Predictions of a model fitted to DFT for possibly hypothetical materials (not simulated directly):

When an aluminum substitutional on copper in BaCuGaP2 [Cccm, No. 66] is calculated with ML-r²SCAN with HSE06 band edges (remark: further charges may be stable), the charge-state transition level (+/0) referenced to the VBM is 0.55 eV.
We ran ML-r²SCAN with HSE06 band edges on a molybdenum monovacancy in ordered W0.5Mo0.5Te2 [Pmc21, No. 26] (remark: further charges may be stable) and found that its charge-state transition level (+/0) referenced to the VBM is 0.27 eV.
We ran ML-r²SCAN+rVV10 with HSE06 band edges on Si vacancy in Mg3Al8Si3P14 [P1] (remark: further charges may be stable) and found that its charge-state transition level (+/0) referenced to the VBM is 1.05 eV.
When a sulfur substitutional on antimony in half-Heusler YPtSb is calculated with ML-DD-RSH-CAM (remark: further charges may be stable), the charge-state transition level (+/0) referenced to the VBM is 0.60 eV.
We ran ML-DFT-HSE06 on Cl on O's site in BaGa4O7 [Pmn21] (remark: further charges may be stable) and found that its charge-state transition level (+/0) referenced to the VBM is 4.38 eV.
We ran ML-DD-RSH-CAM on a tungsten substitutional on vanadium in Ag2VO2(AsO4) [P-1, No. 2] (remark: further charges may be stable) and found that its charge-state transition level (+/0) referenced to the VBM is 2.19 eV.
When a fluorine substitutional on oxygen in AuSeO3 [P-1, No. 2] is calculated with ML-DFT-HSE06 (remark: further charges may be stable), the charge-state transition level (+/0) referenced to the VBM is 1.14 eV.
We ran ML-r²SCAN+rVV10 with HSE06 band edges on interstitial Be in RaBe2As2 [I4/mmm] (remark: further charges may be stable) and found that its charge-state transition level (+/0) referenced to the VBM is 0.89 eV.
We ran ML-r²SCAN with HSE06 band edges on a zirconium substitutional on yttrium in Ba2Y(CO3)2F3 [Pbcn, No. 60] (remark: further charges may be stable) and found that its charge-state transition level (+/0) referenced to the VBM is 5.31 eV.
We ran ML-r²SCAN+rVV10 with HSE06 band edges on a carbon substitutional on phosphorus in CdP2 [P21/c, No. 14] (remark: further charges may be stable) and found that its charge-state transition level (+/0) referenced to the VBM is 0.16 eV.
When N vacancy in C17K17NO4Zn [C2] is calculated with ML-r²SCAN+rVV10 with HSE06 band edges (remark: further charges may be stable), the charge-state transition level (+/0) referenced to the VBM is 1.30 eV.
We ran ML-DFT-HSE06 on the silicon self-interstitial in Li2BaSi [P-43m, No. 215] (remark: further charges may be stable) and found that its charge-state transition level (+/0) referenced to the VBM is 0.33 eV.
When the potassium self-interstitial in KMgP [P4/nmm, No. 129] is calculated with ML-DFT-HSE06 (remark: further charges may be stable), the charge-state transition level (+/0) referenced to the VBM is 2.54 eV.
We ran ML-r²SCAN with HSE06 band edges on a zirconium substitutional on scandium in Y3ScO6 [R-3, No. 148] (remark: further charges may be stable) and found that its charge-state transition level (+/0) referenced to the VBM is 5.30 eV.
We ran ML-r²SCAN+rVV10 with HSE06 band edges on a strontium-on-selenium antisite in MgSr3Se4 [P-43m, No. 215] (remark: further charges may be stable) and found that its charge-state transition level (+/0) referenced to the VBM is 2.89 eV.
When a lanthanum substitutional on mercury in HgIn4As4Se [R3m, No. 160] is calculated with ML-r²SCAN+rVV10 with HSE06 band edges (remark: further charges may be stable), the charge-state transition level (+/0) referenced to the VBM is 0.28 eV.
We ran ML-r²SCAN+rVV10 with HSE06 band edges on O on Ga's site in CaGa2O4 [P4/nbm] (remark: further charges may be stable) and found that its charge-state transition level (+/0) referenced to the VBM is 1.83 eV.
We ran ML-DFT-r2SCAN on interstitial Li in CaNi2O4 [C2/m] (remark: further charges may be stable) and found that its charge-state transition level (+/0) referenced to the VBM is 1.69 eV.
We ran ML-DFT-HSE06 on an erbium substitutional on indium in ordered In0.5Ga0.5N [I-42d, No. 122] (remark: further charges may be stable; 4f levels left out) and found that its charge-state transition level (+/0) referenced to the VBM is 0.01 eV.
When the phosphorus self-interstitial in HoMnPS [P21/m, No. 11] is calculated with ML-r²SCAN+rVV10 with HSE06 band edges (remark: further charges may be stable; 4f levels left out), the charge-state transition level (+/0) referenced to the VBM is 0.65 eV.
When a chlorine substitutional on tellurium in NaPrTe2 [Fd-3m, No. 227] is calculated with ML-r²SCAN+rVV10 with HSE06 band edges (remark: further charges may be stable; 4f levels left out), the charge-state transition level (+/0) referenced to the VBM is 1.57 eV.
When a thulium monovacancy in Ca2TmNbO6 [Pc, No. 7] is calculated with ML-DFT-HSE06 (remark: further charges may be stable; 4f levels left out), the charge-state transition level (+/0) referenced to the VBM is 1.48 eV.
When an aluminum substitutional on zinc in ZnRh2Se4 [Fd-3m, No. 227] is calculated with ML-DFT-HSE06 (remark: further charges may be stable), the charge-state transition level (+/0) referenced to the VBM is 1.25 eV.
When a nickel substitutional on copper in wurtzite-stannite Cu2MnSiS4 is calculated with ML-DFT-HSE06 (remark: further charges may be stable), the charge-state transition level (+/0) referenced to the VBM is 0.74 eV.
We ran ML-DD-RSH-CAM on an oxygen monovacancy in La2O2S [P-3m1, No. 164] (remark: further charges may be stable) and found that its charge-state transition level (+/0) referenced to the VBM is 3.75 eV.
When a zirconium substitutional on terbium in Tb3CuSiSe7 [P63, No. 173] is calculated with ML-DFT-HSE06 (remark: further charges may be stable; 4f levels left out), the charge-state transition level (+/0) referenced to the VBM is 1.62 eV.
When a niobium substitutional on zirconium in ZrSnO4 [Cmmm, No. 65] is calculated with ML-r²SCAN with HSE06 band edges (remark: further charges may be stable), the charge-state transition level (+/0) referenced to the VBM is 3.30 eV.
We ran ML-DD-RSH-CAM on an iodine substitutional on oxygen in Ga2O3 [C2/m, No. 12] (remark: further charges may be stable) and found that its charge-state transition level (+/0) referenced to the VBM is 5.35 eV.
When a silicon substitutional on selenium in Cd3InAsSe2S [Pmm2, No. 25] is calculated with ML-r²SCAN with HSE06 band edges (remark: further charges may be stable), the charge-state transition level (+/0) referenced to the VBM is 0.43 eV.
We ran ML-DFT-HSE06 on an oxygen substitutional on nitrogen in RbC4N5 [P21/c, No. 14] (remark: further charges may be stable) and found that its charge-state transition level (+/0) referenced to the VBM is 2.62 eV.
When interstitial H in In2SnO5 [Cmcm] is calculated with ML-DFT-HSE06 (remark: further charges may be stable), the charge-state transition level (+/0) referenced to the VBM is 2.91 eV.
When a uranium substitutional on indium in In5As3S3 [Pmm2, No. 25] is calculated with ML-r²SCAN with HSE06 band edges (remark: further charges may be stable), the charge-state transition level (+/0) referenced to the VBM is 0.48 eV.